Approximate values from a learned model for possibly hypothetical materials (not simulated directly).

| formula | symmetry | method | average hole effective mass [m0] |
|---|---|---|---|
| KDyTe2 | #96 | ML-r2SCAN+rVV10, without spin-orbit coupling, averaged at 300 K, over all directions | 0.58 |